Surrogate-model predictions

We ran ML-r2SCAN+rVV10 on P4/mmm MnIr(110) on Cc Cu2GeSe3(010) (remark: this method failed a lab check: work of separation) and found that its work of separation is 2.51 J/m².
We ran ML-r2SCAN+rVV10 on the YZn (110)/TlBr (110) interface (remark: this method failed a lab check: work of separation) and found that its work of separation is 1.16 J/m².
We ran ML-r2SCAN+rVV10 on the Rh (001)–NaF (001) interface (remark: this method failed a lab check: a work of adhesion's change between two substrates) and found that its work of separation is 0.47 J/m².
When I4/mmm Rb2CaH4(001) on P4mm BaTiO3(100) is calculated with ML-r2SCAN+rVV10, the work of separation is 0.72 J/m².
When the Be (0001)/SnF3 (100) interface is calculated with ML-r2SCAN+rVV10 (remark: this method failed a lab check: work of separation), the work of separation is 0.64 J/m².
We ran ML-r2SCAN+rVV10 on Pm-3m PrMg(111) on Fddd TiSi2(001) and found that its work of separation is 2.35 J/m².
We ran ML-r2SCAN+rVV10 on the Co2AlSi2 (01-11)/NaBr (100) interface (remark: this method failed a lab check: work of separation) and found that its work of separation is 0.31 J/m².
We ran ML-r2SCAN+rVV10 on I4/mmm VNi3(112) on Pnma NiGe(101) and found that its work of separation is 3.9 J/m².
We ran ML-r2SCAN+rVV10 on the Fe (110)–N-terminated MoN (11−20) interface (remark: this method has passed no lab check, and failed one on pairs that react) and found that its work of separation is 2.64 J/m².
When Fd-3m LaMg2(100) on P63/mmc Ru(10-10) is calculated with ML-r2SCAN+rVV10, the work of separation is 3.54 J/m².
When Fm-3m Co2MnGa(111) on Fm-3m Li2S(111) is calculated with ML-r2SCAN+rVV10 (remark: this method failed a lab check: work of separation), the work of separation is 1.58 J/m².
We ran ML-r2SCAN+rVV10 on the Al3Sc (111)–brookite-structured TiO2 (110) interface (remark: this method failed a lab check: a work of adhesion's change between two substrates) and found that its work of separation is 1.6 J/m².
We ran ML-r2SCAN+rVV10 on the Mn5Ge3 (10-10)/tetragonal ZrO2 (100) interface (remark: this method failed a lab check: work of separation) and found that its work of separation is 1.41 J/m².
We ran ML-r2SCAN+rVV10 on the trigonal La2O3 (0001)/Ca4Bi2O (001) interface and found that its work of separation is 0.87 J/m².
We ran ML-r2SCAN+rVV10 on the Hf2S (0001)/tetragonal BaTiO3 (100) interface (remark: this method failed a lab check: work of separation) and found that its work of separation is 3.32 J/m².
When the In (110)/HfSi2 (001) interface is calculated with ML-r2SCAN+rVV10, the work of separation is 1.45 J/m².